Surrogate-model predictions

formula  space group  system  method  remark  (0/2−) thermodynamic transition level above the valence band edge [eV]
4H-silicon carbide  P63mc, No. 186  Mg_C-Te_C complex  ML-estimated HSE  shallow levels aren't counted  3